Surrogate-model predictions

## B-terminated AlB2 (0001)/Rh (001) interface
ML-predicted r2SCAN+rVV10 results
remark: this method has passed no lab check, and failed one on pairs that react
work of separation: 4.61 J m-2

## cubic TiNiSn (110)/orthorhombic Si2CN4 (100) junction
ML-predicted r2SCAN+rVV10 results
work of separation: 1.69 J m-2

## orthorhombic AlGaN2 (100) [wurtzite (11-20)]/α-CdP2 (100) junction
ML-predicted r2SCAN+rVV10 results
work of separation: 1.03 J m-2

## tetragonal MnPd (001)/tetragonal ZrSiSe (001) junction
ML-predicted r2SCAN+rVV10 results
work of separation: 1.39 J m-2

## I4/mmm NbPd3(112) on Cmc21 Si2N2O(100)
ML-predicted r2SCAN+rVV10 results
remark: this method failed a lab check: work of separation
work of separation: 3.23 J m-2

## hexagonal Hf2S (0001)/cubic YPd3 (111) junction
ML-predicted r2SCAN+rVV10 results
work of separation: 3.76 J m-2

## cubic FeCo (110)/hexagonal Hf5Al3N (0001) junction
ML-predicted r2SCAN+rVV10 results
work of separation: 4.08 J m-2

## hexagonal Ti2AlC (0001)/pyrite-type PdSb2 (111) junction
ML-predicted r2SCAN+rVV10 results
work of separation: 3.39 J m-2

## trigonal Ge2As2Te5 (0001)/orthorhombic MgTi2O5 (001) junction
ML-predicted r2SCAN+rVV10 results
work of separation: 0.35 J m-2

## hexagonal NbSe2 (0001)/cubic CuI (110) junction
ML-predicted r2SCAN+rVV10 results
remark: this method failed a lab check: work of separation
work of separation: 0.41 J m-2

## monoclinic TaSb2 (20-1)/cubic LaS (100) junction
ML-predicted r2SCAN+rVV10 results
work of separation: 1.47 J m-2

## fluorite-type DyH2 (111)/hcp Os (0001) junction
ML-predicted r2SCAN+rVV10 results
work of separation: 3.27 J m-2